At the ML-r2SCAN+U level, double perovskite CaMnTi2O6 (P42mc) (remark: without LO-TO splitting) shows a highest phonon wavenumber at q = 0 (without LO–TO splitting) of 784 cm^-1. According to ML-r2SCAN+rVV10, (CH6N3)(GaF4) (R3m) (remark: without LO-TO splitting) has a highest phonon wavenumber at q = 0 (without LO–TO splitting) of 3626 cm^-1. According to ML-r2SCAN+rVV10, Sr4Ag6PbSe2S6 (P-42m) (remark: without LO-TO splitting) has a highest phonon wavenumber at q = 0 (without LO–TO splitting) of 260 cm^-1. According to ML-r2SCAN, Ca4B6O13 (I-43m) (remark: without LO-TO splitting) has a highest phonon wavenumber at q = 0 (without LO–TO splitting) of 1201 cm^-1.